Predictions of a model fitted to DFT for possibly hypothetical materials (not simulated directly)

ML-HSE06 + SOC predicts that the Rh/Cd₀.₁₈₇₅Mg₀.₈₁₂₅S₀.₉₃₇₅Te₀.₀₆₂₅ heterojunction grown on InP(001) (remark: this method failed a lab check) has a band offset VBM(first layer) − VBM(second layer) of 0.83 eV.

ML-HSE06 + SOC gives the MgZnO (Mg fraction 0.125)/GaN heterojunction grown on Al₀.₇₅Ga₀.₂₅N(101̄0) (remark: this method failed a lab check) a band offset VBM(first layer) − VBM(second layer) of -0.02 eV.

ML-HSE06 + SOC gives In0.75Ga0.25As0.8125Sb0.1875/GaSb on InP(110) (remark: this method failed a lab check) a band offset VBM(first layer) − VBM(second layer) of -0.51 eV.

ML-HSE06 + SOC predicts that the InGaN (In fraction 0.1875)/InAlN (In fraction 0.1875) heterojunction grown on GaN(101̄0) (remark: this method failed a lab check) has a band offset VBM(first layer) − VBM(second layer) of 0.46 eV.

ML-HSE06 + SOC predicts that Si0.34375Ge0.65625/Si0.5Ge0.5 on Si0.955Ge0.045(110) (remark: this method failed a lab check) has a band offset VBM(first layer) − VBM(second layer) of 0.18 eV.

ML-HSE06 + SOC gives the GaAsSb (Sb fraction 0.6875)/SiGe (Ge fraction 0.84375) heterojunction grown on GaSb(001) (remark: this method failed a lab check) a band offset VBM(first layer) − VBM(second layer) of -0.21 eV.

ML-HSE06 + SOC gives the GeSn (Sn fraction 0.125)/SiGe (Ge fraction 0.71875) heterojunction grown on AlAs(110) (remark: this method failed a lab check) a band offset VBM(first layer) − VBM(second layer) of 0.44 eV.

ML-HSE06 + SOC predicts that the AlGaP (Al fraction 0.8125)/InGaP (In fraction 0.9375) heterojunction grown on GaP(001) (remark: this method failed a lab check) has a band offset VBM(first layer) − VBM(second layer) of -0.80 eV.

ML-HSE06 + SOC predicts that the InAsSb (Sb fraction 0.25)/In₀.₆₂₅Al₀.₃₇₅As₀.₇₅Sb₀.₂₅ heterojunction grown on GaSb(110) (remark: this method failed a lab check) has a band offset VBM(first layer) − VBM(second layer) of 0.22 eV.

ML-HSE06 + SOC predicts that the In₀.₀₆₂₅Al₀.₂₅Ga₀.₆₈₇₅N/InAlN (In fraction 0.375) heterojunction grown on ZnO(0001) (remark: this method failed a lab check) has a band offset VBM(first layer) − VBM(second layer) of -0.10 eV.

ML-HSE06 + SOC predicts that the In₀.₁₂₅Al₀.₈₇₅As₀.₆₈₇₅Sb₀.₃₁₂₅/AlGaSb (Al fraction 0.125) heterojunction grown on GaSb(001) (remark: this method failed a lab check) has a band offset VBM(first layer) − VBM(second layer) of -0.55 eV.

ML-HSE06 + SOC predicts that the In₀.₃₇₅Al₀.₂₅Ga₀.₃₇₅P/AlAs heterojunction grown on InP(110) (remark: this method failed a lab check) has a band offset VBM(first layer) − VBM(second layer) of 0.02 eV.

ML-HSE06 + SOC predicts that Cd0.3125Mg0.6875S/In0.0625Al0.9375As0.5625Sb0.4375 on GaSb(001) (remark: this method failed a lab check) has a band offset VBM(first layer) − VBM(second layer) of -1.87 eV.

ML-HSE06 + SOC predicts that the InGaAs (In fraction 0.25)/In₀.₆₈₇₅Ga₀.₃₁₂₅As₀.₆₈₇₅P₀.₃₁₂₅ heterojunction grown on InP(001) (remark: this method failed a lab check) has a band offset VBM(first layer) − VBM(second layer) of 0.19 eV.

ML-HSE06 + SOC predicts that InAs0.5625P0.4375/In0.25Ga0.75As0.5625Sb0.4375 on GaSb(110) (remark: this method failed a lab check) has a band offset VBM(first layer) − VBM(second layer) of -0.50 eV.

ML-HSE06 + SOC predicts that the AlAsP (P fraction 0.4375)/In₀.₁₈₇₅Al₀.₈₁₂₅As₀.₀₆₂₅P₀.₉₃₇₅ heterojunction grown on GaAs(001) (remark: this method failed a lab check) has a band offset VBM(first layer) − VBM(second layer) of 0.12 eV.

ML-HSE06 + SOC gives Si0.75Ge0.25/Si0.15625Ge0.84375 on Si0.34375Ge0.65625(001) (remark: this method failed a lab check) a band offset VBM(first layer) − VBM(second layer) of -0.42 eV.

ML-HSE06 + SOC predicts that the AlGaAs (Al fraction 0.5)/Al₀.₅₆₂₅Ga₀.₄₃₇₅As₀.₀₆₂₅P₀.₉₃₇₅ heterojunction grown on In₀.₅₆₂₅Al₀.₄₃₇₅P(001) (remark: this method failed a lab check) has a band offset VBM(first layer) − VBM(second layer) of 0.28 eV.

ML-HSE06 + SOC gives the InAlAs (In fraction 0.5)/AlAsSb (Sb fraction 0.875) heterojunction grown on In₀.₈₇₅Ga₀.₁₂₅P(110) (remark: this method failed a lab check) a band offset VBM(first layer) − VBM(second layer) of -0.72 eV.

ML-HSE06 + SOC gives the SiGe (Ge fraction 0.03125)/InAlP (In fraction 0.1875) heterojunction grown on InP(001) (remark: this method failed a lab check) a band offset VBM(first layer) − VBM(second layer) of 0.60 eV.

ML-HSE06 + SOC gives In0.125Ga0.875As/Cd0.125Mg0.875Se on InP(001) (remark: this method failed a lab check) a band offset VBM(first layer) − VBM(second layer) of 1.73 eV.

ML-HSE06 + SOC predicts that In0.125Al0.375Ga0.5P/In0.125Ga0.875As on GaAs(110) (remark: this method failed a lab check) has a band offset VBM(first layer) − VBM(second layer) of -0.65 eV.

ML-HSE06 + SOC gives the ZnCdSe (Zn fraction 0.6875)/GaAs heterojunction grown on GaAs(110) (remark: this method failed a lab check) a band offset VBM(first layer) − VBM(second layer) of -0.78 eV.

ML-HSE06 + SOC predicts that In0.4375Al0.5625As/GaAs0.875Sb0.125 on Ge(110) (remark: this method failed a lab check) has a band offset VBM(first layer) − VBM(second layer) of -0.34 eV.